Values estimated by a neural network for materials that may not exist.

| Formula | Theory | Remark | Work of separation [J/m^2] |
|---|---|---|---|
| RuAl (110)/Li2O (110) | ML-r2SCAN+rVV10 | this method failed a lab check | 1.34 |
| Sn(100) on NbN(110) (rock salt structure) | ML-r2SCAN+rVV10 | this method failed a lab check | 2.03 |
| Ag (001)/IrO2 (101) | ML-r2SCAN+rVV10 | this method failed a lab check | 1.62 |
| CuAu (101)/Al-terminated Ti3AlC2 (0001) | ML-r2SCAN+rVV10 | this method failed a lab check | 2.99 |
| Nb (110)/MoO2 (100) | ML-r2SCAN+rVV10 | this method failed a lab check | 3.04 |
| Ta(110) on Si3N4(10−10) (α-silicon nitride structure) | ML-r2SCAN+rVV10 | this method failed a lab check | 3.61 |
| AgMg(110) on WSi2(001) (molybdenum disilicide structure) | ML-r2SCAN+rVV10 | this method failed a lab check | 2.27 |
| Cu(111) on LaPO4(001) (monazite structure) | ML-r2SCAN+rVV10 | this method failed a lab check | 0.70 |
| Nb (110)/MgO (001) | ML-r2SCAN+rVV10 | this method failed a lab check | 0.89 |
| Bi (0001)/LaScO3 (001) | ML-r2SCAN+rVV10 | this method failed a lab check | 0.39 |
| TiAl (101)/TiSi (210) | ML-r2SCAN+rVV10 | this method failed a lab check | 3.11 |
| W(110) on Ga2O3(100) (β-gallia structure) | ML-r2SCAN+rVV10 | this method failed a lab check | 1.59 |
| Ce(111) on LiYF4(112) (scheelite structure) | ML-r2SCAN+rVV10 | this method failed a lab check | 0.74 |
| Ta(110) on LiYF4(112) (scheelite structure) | ML-r2SCAN+rVV10 | this method failed a lab check | 0.77 |
| Bi (0001)/La-terminated La2SiO5 (010) | ML-r2SCAN+rVV10 | this method failed a lab check | 0.37 |
| Ca(111) on ZnF2(110) (rutile structure) | ML-r2SCAN+rVV10 | this method failed a lab check | 2.30 |
| TiN (001)/zinc blende-structured SiC (110) | ML-r2SCAN+rVV10 | this method failed a lab check | 1.79 |
| Pb (111)/PdSi (011) | ML-r2SCAN+rVV10 | this method failed a lab check | 1.37 |
| CuZn (110)/RhSi (110) | ML-r2SCAN+rVV10 | this method failed a lab check | 2.66 |
| Ga (010)/TiC (001) | ML-r2SCAN+rVV10 | this method failed a lab check | 1.87 |
| Nb (110)/TaN-terminated tungsten carbide-structured TaN (10−11) | ML-r2SCAN+rVV10 | this method failed a lab check | 4.02 |
| Mg (0001)/Ti-terminated Ti2GaC (0001) | ML-r2SCAN+rVV10 | this method failed a lab check | 2.71 |
| Sn (100)/Al-terminated AlB2 (0001) | ML-r2SCAN+rVV10 | this method failed a lab check | 1.17 |
| Ba (110)/YOF (0001) | ML-r2SCAN+rVV10 | this method failed a lab check | 0.40 |
| Pd (111)/CaSnO3 (001) | ML-r2SCAN+rVV10 | this method failed a lab check | 1.59 |
| Ca (111)/NaTaO3 (001) | ML-r2SCAN+rVV10 | this method failed a lab check | 1.71 |
| Bi(0001) on MoN(10−11) (δ-MoN structure) | ML-r2SCAN+rVV10 | this method failed a lab check | 1.29 |
| Sb(0001) on HfGeO4(001) (scheelite structure) | ML-r2SCAN+rVV10 | this method failed a lab check | 0.31 |
| Ru (0001)/diamond-structured C (111) | ML-r2SCAN+rVV10 | this method failed a lab check | 2.70 |
| Sn (100)/Al-terminated Ti3AlC2 (0001) | ML-r2SCAN+rVV10 | this method failed a lab check | 1.55 |
| Pb (111)/Pd2Si (0001) | ML-r2SCAN+rVV10 | this method failed a lab check | 1.73 |
| Re(0001) on SrO-ended SrTiO3(001) (cubic perovskite structure) | ML-r2SCAN+rVV10 | this method failed a lab check | 0.92 |